Machine-learning estimates for materials that may not exist (not calculations):

When amorphous SiO2/HfO2 with an oxide layer of 75% Ac and 25% Ce is calculated with ML-DFT (r2SCAN) (remark: a learned potential made the glass; this method failed a lab check; the HfO2 is largely crystalline), the threshold shift is -0.56 V.
We ran ML-DFT (r2SCAN) on a neutral nitrogen vacancy (V(N)) in monoclinic Ba4GaN [C2/m, no. 12] (under nitrogen-rich conditions) and found that its formation energy is 1.9 eV.
When copper diffusion via vacancies in orthorhombic Cu3PS4 [Pmn2_1, no. 31] (ion charge: 3, path: the easiest) is calculated with ML-HSE06 on a learned potential's paths, the migration barrier is 0.8 eV.
We ran ML-r2SCAN+U on the (010) facet of monoclinic BaCr(PO4)F2 [P2_1/c, no. 14] (from the bulk band edges) and found that its ionization potential is 5.6 eV.
We ran ML-DFT (r2SCAN) on AlGaSb2(001) covered by V3Pd and found that its interface energy is 0.7 J/m².
We ran ML-hybrid DFT (HSE06) on rhombohedral Zr2Ge2Ru3PbO12 [R3m, no. 160] (remark: without LO-TO splitting) and found that its highest zone-center phonon frequency is 790 cm⁻¹.
We ran ML-r2SCAN+rVV10 on orthorhombic SnAu2TeS4 [I222, no. 23] and found that its hole mass is 1.1 m_e.
We ran ML-r2SCAN+rVV10 on BL TaReTe4 (remark: this method failed a lab check) and found that its work of separation is 0.35 J/m².
When interstitial H in SnO2 [P42/mnm] is calculated with an ML model of the study of a defect (r2SCAN, against HSE06's band edges) (remark: further charges may be stable), the defect's formation energy in mid-gap, under the growth that favours it is -0.5 eV.
When Pt3Sn(111)/olivine-type Mg2SiO4(100) is calculated with ML-r2SCAN+rVV10 with HSE06 band edges, the electron barrier is 3.9 eV.
We ran ML-r2SCAN with HSE06's shift on amorphous niobium boron oxide (Nb0.7B0.3O2.2) (remark: a learned potential made the glass; this method failed a lab check) and found that its estimated Tauc gap is 4.2 eV.
We ran ML-r2SCAN+rVV10 with HSE06 band edges on Pd(111) on SrO-ended SrTiO3(001) (cubic perovskite structure) and found that its electron barrier is 1.7 eV.
We ran ML-DFT-PBEsol on hexagonal MoGa3 [P-6m2, no. 187] and found that its resistivity at 300 K is 23 μΩ cm.
We ran ML-HSE06 with spin-orbit coupling on MgCo2Te4 [I-4] and found that its estimated band gap is 0.7 eV.
We ran ML-r2SCAN with HSE06 band edges on Si(110) covered by TiIr (remark: this method failed a lab check) and found that its electron barrier is 0.5 eV.
When the (001) facet of orthorhombic Cr4AsB4 [Immm, no. 71] is calculated with an ML model of the study of adsorption in HSE06+D4 (starting from r2SCAN's structures), the adsorption energy of OH by HSE06+D4 is -0.1 eV.
When triclinic BaCa6Sc3Al7O22 [P-1, no. 2] is calculated with ML-DFT (r2SCAN), the electronic permittivity is 3.4.
We ran ML-hybrid DFT (HSE06) on trigonal SrCa2Zr2NpO9 [P-3m1, no. 164] and found that its estimated band gap is 3.3 eV.
We ran ML-r2SCAN+rVV10 on tetragonal Ag2TmGaTe4 [I-42m, no. 121] (temperature: 300) and found that its mean lattice thermal conductivity with one isotope of each element at 300 K by the Boltzmann equation in r2SCAN is 0.6 W/(m K).
We ran ML-DFT (r2SCAN) on tetragonal Na2CaThF8 [I-4m2, no. 119] (T = 300 K) and found that its isotopically pure lattice thermal conductivity is 1.8 W/(m K).
We ran ML-r2SCAN+U on the (1-20) surface of Ba3Mn2O7 [P-3] (from the bulk band edges) and found that its ionization potential is 4.9 eV.
When tetragonal K2CdGeSe4 [I-42m, no. 121] is calculated with ML-r2SCAN+rVV10, the mean electron effective mass is 0.4 electron masses.
We ran ML-r2SCAN with HSE06 band edges on Rh on O's site in La2Ag2O2TeSe [P4mm] (in the growth that favours it most) (remark: further charges may be stable) and found that its formation energy with Fermi level in mid gap is 2.9 eV.
We ran ML-DFT (r2SCAN) on the Nb3Zn/a-Al2O3 interface (remark: a learned potential made the glass) and found that its unrelaxed work of separation is 1.7 J/m².
When orthorhombic Rb2MgTe2 [Ibam, no. 72] is calculated with ML-r2SCAN+rVV10, the mean electron effective mass is 0.25 electron masses.
We ran ML-r2SCAN and r2SCAN+rVV10 on KTl5In6Se12 [P4/nbm] and found that its static dielectric constant is 26.
We ran ML-DFT (r2SCAN) on BeTe(001) covered by ScGa2 and found that its interface energy is 0.3 J/m².
When Fr2KScF6 [Fm-3m] is calculated with ML-hybrid DFT (HSE06), the estimated band gap is 8.8 eV.
When cubic YGe3BiI12Cl6 [P2_13, no. 198] is calculated with ML-r2SCAN+rVV10, the formation energy is -0.8 eV per atom.
We ran ML-hybrid DFT (HSE06) on amorphous S-As (31 at.% As, balance S) (remark: a learned potential made the glass) and found that its estimated gap without tail states is 2.8 eV.
We ran ML-DFT (r2SCAN) on monoclinic LiHfO(AsO4) [C2/c, no. 15] (T = 300 K) and found that its isotopically pure lattice thermal conductivity is 4 W/(m K).
When hexagonal Hg3Ti6N5 [P6_3/mmc, no. 194] is calculated with ML-hybrid DFT (HSE06), the estimated band gap is 0.0 eV.